# Predictions of a model fitted to DFT for possibly hypothetical materials

Compound  Space group  Case  Method  E_vac − E_VBM [eV]
tetragonal TiOTe  P4/nmm  (001) face, from the bulk band edges  ML-hybrid DFT (HSE06)  5.29
rhombohedral Cr2Sb2O11  R-3m  (20-25) face, from the bulk band edges  ML-hybrid DFT (HSE06)  9.87